# Output of a DFT surrogate for real and hypothetical materials (not calculations)

ML-r2SCAN+rVV10 predicts that C20H22F4O6Se2 [Pbcn] has a predicted band gap of 3.42 eV.

ML-r2SCAN+rVV10 with HSE06 band edges predicts that F-43m BeS(110) on I41/amd HfSiO4(101) has a valence offset (film less substrate) of 1.72 eV.

ML-r2SCAN with HSE06's shift predicts that amorphous Ta71Cr29 oxide (remark: a learned potential made the glass; this method failed a lab check) has a predicted Tauc gap of 4.11 eV.

ML-r2SCAN gives the (01-2) face of Ga2MgSe2Te2 [P1] a surface energy of 0.44 J/m².

ML-r2SCAN+rVV10 predicts that Al2Rh3S [Cm] has a predicted band gap of 0.00 eV.

ML-r2SCAN predicts that Hf3B3N [R-3m] has a shear modulus of 193 GPa.

ML-r2SCAN gives the (012) surface of K3SnOF5 [P21] an ionization energy of 5.02 eV.

ML-DD-RSH-CAM gives Mn-site Mg in GaMnSc3NdN6 [P-1] (remark: further charges may be stable; 4f levels left out) a transition level above valence band (0/-1) of 0.38 eV.

ML-r2SCAN+rVV10 predicts that Pm-3m YbIn(110) deposited on P4/mbm Nb3B2(100) (remark: this method failed a lab check) has a work of separation of 2.91 J/m².

ML-r2SCAN predicts that Nb4N5 on 3C-SiC(110) has an interface energy of 2.24 J/m².

ML-r2SCAN+rVV10 gives Bi2Ba3Se2S4 [R-3m] (remark: without LO-TO splitting) a highest zone-center phonon of 257 cm⁻¹.

ML-r2SCAN with HSE06 band edges gives Ti-site Al in Ti3MnO8 [P-4m2] (remark: further charges may be stable) a transition level above valence band (0/-1) of 0.74 eV.

ML-r2SCAN+rVV10 predicts that the (110) face of PaMg2Na3Te6 [C2/m] has a surface energy of 0.45 J/m².

ML-r2SCAN+rVV10 with HSE06 band edges gives the V(110)–1L BiOI interface (remark: this method failed a lab check) an electron barrier of -0.63 eV.

ML-HSE06 with spin–orbit coupling gives GaAs/Al0.625Ga0.375As0.875Sb0.125 on GaAs(001) (remark: this method failed a lab check) an electron barrier from the first layer into the second of 0.24 eV.

ML-r2SCAN predicts that Cu5La4Sb8 [P4mm] has a predicted band gap of 0.00 eV.

ML-r2SCAN gives Cu8La6P8O3 [C222] a formation energy of -1.46 eV per atom.

ML-r2SCAN gives GdFe5P3 [Cc] a phonon-limited resistivity at 300 K of 119 μΩ cm.

ML-HSE06 gives VCaO3Br [Pnma] an electronic permittivity of 3.70.

ML-r2SCAN predicts that MoHfP [P-62m] (remark: without LO-TO splitting) has a highest zone-center phonon of 400 cm⁻¹.

ML-r2SCAN+rVV10 gives Pb2S [P-3m1] a formation energy of -0.32 eV per atom.

ML-r2SCAN with HSE06's shift gives B0.44Ca0.36Y0.2O1.32 glass (remark: a learned potential made the glass; this method failed a lab check) a predicted Tauc gap of 6.18 eV.

ML-r2SCAN predicts that the Ni impurity in Mo at T = 650 K has a free energy of segregation to grain boundaries of -1.21 eV.

ML-r2SCAN predicts that Y6NbMo3Ge2 [P3m1] has a phonon-limited resistivity at 300 K of 124 μΩ cm.

ML-r2SCAN+rVV10 with HSE06 band edges predicts that I4/mcm BaTe2(112) on Fm-3m LiI(110) has a valence offset (film less substrate) of 2.02 eV.

ML-r2SCAN with HSE06 band edges gives the YIn–CdZnTe2(110) interface (remark: this method failed a lab check) an electron barrier of 0.20 eV.

ML-r2SCAN predicts that Sn10Mn3 [P6_3/mmc] has a mean linear thermal expansion at 300 K of 19.3 ppm/K.

ML-r2SCAN predicts that SnZn2Na4GeS8 [I-42m] has a mean lattice thermal conductivity with one isotope of each element at 300 K by the Boltzmann equation in r2SCAN of 1.25 W/(m K).

ML-r2SCAN predicts that crystalline WAlC2 on amorphous ZrO2 (remark: a learned potential made the glass) has a unrelaxed work of separation of 2.10 J/m².

ML-r2SCAN predicts that GaNb8N4 [I4/mmm] has a phonon-limited resistivity at 300 K of 64 μΩ cm.

ML-r2SCAN+rVV10 with HSE06 band edges predicts that monolayer WS2 on ZrN(100) (remark: this method failed a lab check) has an electron barrier of 0.20 eV.

ML-r2SCAN+U and HSE06 predicts that CaIr2O4 [Pmmn] has an electronic permittivity of 5.46.